Machine-learning estimates for possibly hypothetical materials (not first-principles results).

When AsCd₄P₇Si₂Sn₂ [P6₃/mmc, no. 194] (at a temperature of 300 K) is calculated with ML-DFT (r2SCAN), the κ_lat without phonon-isotope scattering is 7.9 W m⁻¹ K⁻¹.
We ran ML-RPBE on the (211) surface of HfGe2RhO5 [Pmma] and found that its adsorption energy of atomic carbon at the GGA-RPBE level is 3.26 eV.
We ran ML-DFT (r2SCAN) on the (103) surface plane of Al₂Ta [I4/mmm, no. 139] and found that its specific surface energy is 1.62 J/m2.
When the (001) surface of V5BiB2 [I4/mcm] is calculated with ML-BEEF-vdW, on RPBE's structures, the H adsorption energy (BEEF-vdW) is -0.98 eV.
We ran ML-hybrid DFT (HSE06) on Zr_{Ho} in CsHgHoTe₃ [Cmcm, no. 63] (remark: further charges may be stable; 4f levels left out) and found that its charge-state transition level (+/0) referenced to the VBM is 1.02 eV.
We ran an ML model of a learned potential on SiAsS glass (atomic ratio Si:As:S = 12:4:84) and found that its density ρ is 1.92 g/cm^3.
When a single Ba ↔ Hg site swap in BaHgTe [P4/nmm, no. 129] (charge: 0) is calculated with ML-r2SCAN+rVV10, the site-exchange energy for two neighboring atoms is 2.24 eV.
When Mg_{Ga} in BaGa₄O₇ [Pmn2₁, no. 31] is calculated with ML-hybrid DFT (HSE06) (remark: further charges may be stable), the charge-state transition level (0/-) referenced to the VBM is 1.00 eV.
We ran ML-r2SCAN+rVV10 on C14H36Ge2Br8N6 [C2/m] and found that its ΔEf is -0.28 eV atom⁻¹.
When Pa-3 SrN2O6(110) on I4/mcm Ba3SiO5(112) is calculated with ML-r2SCAN+rVV10 with HSE06 band edges, the ΔEv (SrN₂O₆ relative to Ba₃SiO₅) is -3.90 eV.
When RhSc₄Se₃ [Cmcm, no. 63] is calculated with ML-DFT (r2SCAN), the estimated VBM–CBM gap is 0.00 eV.
When Al₇Er₇PSc₁₅Te [Pm, no. 6] is calculated with ML-r2SCAN+rVV10, the ΔEf is -0.46 eV atom⁻¹.
We ran ML-DFT (r2SCAN) on LaMg₃N₃ [F4̄3m, no. 216] and found that its estimated VBM–CBM gap is 1.79 eV.
We ran ML-DFT (PBEsol) on AcTi12PdPb2 [P4/mbm] and found that its room-temperature resistivity is 155 μΩ·cm.
When Ir₄La₂Si₃ [Cmce, no. 64] is calculated with ML-DFT (r2SCAN), the estimated VBM–CBM gap is 0.00 eV.
When YGeP glass (atomic ratio Y:Ge:P = 30:15:55) is calculated with ML-r2SCAN+rVV10 (remark: a learned potential made the glass), the density ρ is 4.44 g/cm^3.
We ran ML-r2SCAN with HSE06 band edges on Mg_{Cu} in Cu₂HgS₂SiTe₂ [C2, no. 5] (remark: further charges may be stable) and found that its charge-state transition level (+/0) referenced to the VBM is 1.04 eV.
We ran ML-r2SCAN+U on the (001) surface of Ca2MnTeO6 [I4/m] (from the bulk band edges) and found that its E_vac − E_VBM is 3.33 eV.
We ran ML-DFT (PBEsol) on neutral V_{Mg} in Ag₂₁Mg₈Rh₃Ti₃₂ [C2, no. 5] (magnesium-rich environment) and found that its energy of formation is 1.53 eV.
When the (331) surface of CuAgZn2 [Fm-3m] is calculated with ML-DFT (r2SCAN), the specific surface energy is 1.20 J/m2.
We ran ML-DFT (r2SCAN) on Al₃PtSi₂Ti₃ [P6̄2m, no. 189] and found that its estimated VBM–CBM gap is 0.00 eV.
When CPZr₂ [R3̄m, no. 166] is calculated with ML-DFT (r2SCAN), the room-temperature resistivity is 18.6 μΩ·cm.
We ran ML-r2SCAN with HSE06 band edges on the YPd₃/CdTe(110) metal-semiconductor junction (remark: this method failed a lab check) and found that its Schottky barrier Φn is 0.05 eV.
When BaYNiO4 [P4/nmm] is calculated with ML-r2SCAN+U (remark: without LO-TO splitting), the top zone-centre optical mode is 610 cm⁻¹.